According to ML-HSE06, a (100) slab of tetragonal CuCa2SeO6 (I4/m, no. 87) (from the bulk band edges) has an E_vac − E_VBM of 7.5 eV. According to ML-HSE06 + spin-orbit coupling, an InAs/Al0.375Ga0.625Sb heterostructure, pseudomorphic on ZnTe(001) (remark: this method failed a lab check) has a conduction band discontinuity ΔEc (positive if higher in Al0.375Ga0.625Sb) of 1.3 eV. At the ML-r2SCAN+rVV10 level, a Mg (0001) (P63/mmc)/Ag2SeO4 (001) (Fddd) stack (remark: this method failed a lab check) shows an ideal work of separation (W_sep) of 4.2 J m⁻². At the ML-HSE06 + spin-orbit coupling level, an In0.75Ga0.25As/In0.1875Al0.8125As0.8125Sb0.1875 heterostructure, pseudomorphic on InP(110) (remark: this method failed a lab check) shows a conduction band discontinuity ΔEc (positive if higher in In0.1875Al0.8125As0.8125Sb0.1875) of 1.0 eV. According to ML-r2SCAN, a (010) slab of triclinic copper(II) tungstate (P-1, no. 2) (from the bulk band edges) has an E_vac − E_VBM of 7.0 eV. At the ML-r2SCAN+rVV10 with HSE06 band edges level, a film of ZnSe (100) (F-43m) on Y2O3 (110) (Ia-3) shows a valence band discontinuity ΔEv (positive if higher in ZnSe) of 2.2 eV. According to ML-r2SCAN, TiZr/Al2O3, with 2 interfacial O atoms per nm² (remark: a learned potential made the glass) has an unrelaxed work of adhesion of 3.5 J m⁻². At the ML-r2SCAN+rVV10 level, hexagonal Mg3Se2S (P63/mmc, no. 194) shows a predicted VBM–CBM gap of 2.9 eV. At the ML-r2SCAN+rVV10 on a learned potential's paths level, B diffusing interstitially in monoclinic AlBSbAs (Pm, no. 6) (ion charge: 3, path: the easiest) shows an activation energy for migration of 0.7 eV. At the ML-r2SCAN level, a (110) slab of tetragonal Gd2Mn2Cr5N8 (gadolinium manganese chromium nitride) (P-4, no. 81) shows a surface formation energy of 1.7 J m⁻². At the ML-r2SCAN level, tetragonal lanthanum disilicide (P4/mmm, no. 123) shows a predicted VBM–CBM gap of 0.0 eV. At the ML-r2SCAN+rVV10 with HSE06 band edges level, In (101) deposited on Sn-terminated orthorhombic perovskite-type CaSnO3 (010) shows an n-type Schottky barrier height of 1.0 eV.